Estimated by a model fitted to DFT

We ran ML-r²SCAN+rVV10 on R-3c LaAlO3(10-14) on F-43m CuCl(110) and found that its work of separation is 0.8 J/m².
When Fm-3m Ag(110) on F-43m SiGe(110) is calculated with ML-r²SCAN+rVV10 (remark: this method failed a lab check: work of separation), the work of separation is 1.8 J/m².
We ran ML-r²SCAN+rVV10 on ScRh3(110)/Cr2AlC(0001) and found that its work of separation is 5.1 J/m².
We ran ML-r²SCAN+rVV10 on Ru(0001) on NaCl(110) (rock salt structure) (remark: this method failed a lab check: a work of adhesion's change between two substrates) and found that its work of separation is 0.7 J/m².
When Ru(0001) on Bi2O3(−101) (bismite structure) is calculated with ML-r²SCAN+rVV10 (remark: this method failed a lab check: a work of adhesion's change between two substrates), the work of separation is 1.4 J/m².
When Sb(01-15)/HoHg(100) is calculated with ML-r²SCAN+rVV10, the work of separation is 2.2 J/m².
When Nb5Te4(110)/Tb(0001) is calculated with ML-r²SCAN+rVV10, the work of separation is 1.8 J/m².
We ran ML-r²SCAN+rVV10 on Pm-3m FeNi3(110) on R-3m KHoS2(10-14) (remark: this method failed a lab check: work of separation) and found that its work of separation is 1.6 J/m².
When Hf2Si(101)/SrMg2N2(0001) is calculated with ML-r²SCAN+rVV10 (remark: this method failed a lab check: work of separation), the work of separation is 2.1 J/m².
We ran ML-r²SCAN+rVV10 on ScAs(100)/K2Se(110) (remark: this method failed a lab check: work of separation) and found that its work of separation is 0.5 J/m².
We ran ML-r²SCAN+rVV10 on Ta(111)/Nb6C5(110) and found that its work of separation is 5.4 J/m².
When Pnma YCuS2(100) on I4/mmm Ca4P2O(110) is calculated with ML-r²SCAN+rVV10, the work of separation is 0.5 J/m².